A fitted model's guesses (not first-principles results):

[ML-DFT-r2SCAN] Ti2SbSe6 (space group C2/m) (remark: without LO-TO splitting): highest zone-center phonon = 283 cm⁻¹
[ML-DFT-r2SCAN] CaZn2Ag2 (space group I4/mmm): shear modulus = 14.7 GPa
[ML-r2SCAN+rVV10] wolframite-type InNbO4(010)/rhombohedral Sb2Te3(0001) stack (remark: this method failed a lab check): work of separation = 0.38 J/m²
[ML-r2SCAN+rVV10] R3m GeTe(11-20) on I-42d CuInSe2(110) (remark: this method failed a lab check): work of separation = 0.60 J/m²